Surrogate-model predictions

At the surrogate r2SCAN+rVV10 level, orthorhombic Ru5Si3(110)/cubic CoAl(110) shows a work per unit area to separate the interface into two free surfaces of 4.6 J m-2.
According to surrogate r2SCAN+rVV10, Os(0001) on TaN-ended Ta2N(11−21) (ε-Fe2N structure) (remark: this method has passed no lab check, and failed one on pairs that react) has a reversible work per unit area to separate the interface into two free surfaces of 5.2 J m-2.